Formula & Space group & Method & Remark & Result \\
\hline
monoclinic strontium phosphide (SrP2) & Pc & ML-r²SCAN+rVV10 & - & effective mass (holes) 1.09 m_e \\
amorphous Si61Mo39 oxide & - & ML-r²SCAN+rVV10 & a learned potential made the glass & energy of formation -2.65 eV per atom \\